Properties predicted by machine learning for possibly hypothetical materials (not calculations).

Mg₃TeSe₂ (space group Cc) was studied in ML-r²SCAN+rVV10 (remark: without LO-TO splitting), where its ω_max(Γ) equals 303 cm-1.